Estimates, from a fitted model

For each compound: ML-estimated band gap [eV]; ML-estimated shear modulus [gigapascals]; ML-estimated high-frequency relative permittivity; ML-estimated Debye temperature [K]; ML-estimated bulk modulus [GPa]
SrY<sub>2</sub>NiO<sub>5</sub> = 2.47, 75, 4.1, 420, 138
Cs<sub>3</sub>As<sub>2</sub>Br<sub>9</sub> = 2.53, 7.4, 4.5, 132, 12.9
BaSmAgS<sub>3</sub> = 2.45, 29.0, 6.0, 249, 54
Te<sub>4</sub>In<sub>0.17</sub>Sn<sub>0.83</sub>Bi<sub>2</sub> (space group R-3m, rhombohedral) = 0.25, 18.2, 34, 151, 34.2
Br<sub>0.04</sub>CF<sub>3.96</sub> = 11.90, 4.54, 1.7, 193, 6.0
B<sub>1.02</sub>In<sub>1.96</sub>Fe<sub>0.102</sub>Ga<sub>0.918</sub>P<sub>4</sub> = 1.61, 46.7, 10, 377, 89
Ca<sub>0.17</sub>Fe<sub>0.83</sub>O = 1.26, 54, 5.6, 464, 141
Cd<sub>0.9</sub>Zn<sub>0.1</sub>Te<sub>0.9</sub>Se<sub>0.1</sub> = 1.50, 15.1, 7.1, 167, 43.1
H1.9Cl0.1 = 11.83, 1.63, 2.0, 164, 1.95
Mn<sub>3</sub>S<sub>7</sub>Cl<sub>2</sub> = 1.90, 18.0, 6.1, 262, 31.0
Hf3YNaO8 (space group R-3) = 5.56, 81, 3.9, 443, 157
Ba3V2(SO4)4 = 2.58, 24.4, 3.0, 330, 48.4
Ca<sub>0.1</sub>Ba<sub>0.9</sub>N<sub>2</sub> = 1.25, 25.6, 6.0, 276, 54
Eu0.1TiNi0.9W0.028O3 = 2.36, 90, 5.5, 598, 198
K14Si6Ge3N2O6 = 1.43, 16.2, 5.1, 283, 29.1
Na<sub>0.99</sub>Cr<sub>1.9</sub>Ti<sub>0.1</sub>O<sub>4</sub> = 1.58, 58, 4.3, 527, 128
RuSeTe = 0.57, 90, 16, 363, 136
Ba0.25Sr0.75Mn2P2O8 (space group R-3) = 3.70, 45.2, 3.1, 472, 94
Bi<sub>2</sub>Eu<sub>3</sub>O<sub>6</sub> = 1.38, 38.2, 6.1, 267, 77
Ce4Te3O4 = 1.36, 31.5, 7.6, 249, 68
Ca<sub>2</sub>CoO<sub>4</sub> = 1.03, 53, 5.4, 468, 133
Os<sub>0.9</sub>Sb<sub>0.1</sub>O<sub>2</sub> = 0.70, 98, 12, 430, 264
Rb<sub>6</sub>MgCd<sub>10</sub>Sn<sub>6</sub>Se<sub>26</sub> = 1.90, 11.4, 5.4, 159, 20.7
Ba<sub>0.03</sub>Pb<sub>0.97</sub>F<sub>2</sub> = 5.75, 22.5, 3.2, 213, 60
Sn0.96Co0.04O2 = 3.69, 99, 4.0, 542, 213
AgIn<sub>0.52</sub>Al<sub>0.48</sub>Te<sub>2</sub> = 1.51, 15.8, 7.8, 170, 39.3
Tl4MgBr6 = 3.22, 7.9, 4.6, 115, 17.9
(YH<sub>4</sub>)<sub>2</sub>PdCl<sub>6</sub> = 3.70, 10.2, 3.3, 229, 19.1
PrNaO<sub>3</sub> = 3.44, 37.8, 3.7, 357, 75
H<sub>2</sub>FeO(SO<sub>4</sub>)<sub>2</sub> = 2.82, 23.3, 2.9, 394, 36.8
ordered CuTe<sub>0.5</sub>S<sub>1.5</sub> = 1.32, 22.5, 9, 263, 51
Zn<sub>2</sub>AgInSe<sub>4</sub> = 1.42, 20.6, 6.5, 219, 53